Q: What does ML-hybrid DFT (HSE06) give for Cd2ZnSe2S (space group Cc)?
A: The estimated electronic band gap is 1.96 eV.

Q: What does ML-DD-RSH-CAM give for a gallium antisite on the nitrogen site in trigonal LaGa₇N₈ (space group P321) (remark: further charges may be stable)?
A: The acceptor level (0/-) above Ev is 2.43 eV.

Q: What does ML-r2SCANh give for Sr3BiN (space group Pm-3m)?
A: The static εr is 28.1.

Task: estimate the ML-r2SCAN+rVV10 with HSE06 band edges result for the LaBr₃ (101̄0)/trigonal SiO₂ (101̄1) heterojunction, coincidence cell 2.
Answer: valence band offset (LaBr₃ relative to SiO₂) 2.08 eV

Q: What does ML-DFT-PBEsol give for V2TiHg3B4 (space group P3m1)?
A: The bulk elastic modulus is 144 GPa.

Q: What does ML-DFT (r2SCAN) give for triclinic Na₉Gd₂V₃AsSe₉O₈ (space group P1̄)?
A: The optical permittivity ε_opt is 4.96.

Q: What does ML-DFT (r2SCAN) give for tetragonal NbTi₂Rh (space group P4/mmm)?
A: The plasma energy ħω_p is 4.71 eV.

Task: estimate the ML-HSE06 + SOC result for Al₀.₃₁₂₅Ga₀.₆₈₇₅As₀.₅Sb₀.₅/GaAs₀.₅Sb₀.₅ grown on InP(001) (remark: this method failed a lab check).
Answer: conduction band offset (GaAs₀.₅Sb₀.₅ relative to Al₀.₃₁₂₅Ga₀.₆₈₇₅As₀.₅Sb₀.₅) -0.28 eV

Task: estimate the ML-DFT (r2SCAN) result for cubic CoSi₃ (space group Pm3̄m).
Answer: αV/3 at 300 K 10.4 ppm/°C

Q: What does ML-DFT (r2SCAN) give for trigonal Ba₃SnSi₂O₉ (space group P3̄m1)?
A: The estimated electronic band gap is 2.24 eV.

Q: What does ML-DFT (r2SCAN) give for the cubic CrSnF₇(210) surface (space group P2₁3)?
A: The surface energy is 0.68 J m-2.

Q: What does ML-DFT (r2SCAN) give for iron-zirconium-boron metallic glass (78 at.% Fe, 10 at.% Zr and 12 at.% B) (remark: a learned potential made the glass; the modulus is about 15% above a fully relaxed glass's)?
A: The E is 140 GPa.